Estimates for ideal, clean interfaces

| Formula | Theory | Separation work [J m-2] |
|---|---|---|
| film of RuAl(110) on Ti3InN(100) | ML-predicted r²SCAN+rVV10 | 4.19 |
| film of CaZnF4(101) on CaF2(111) | ML-predicted r²SCAN+rVV10 | 0.74 |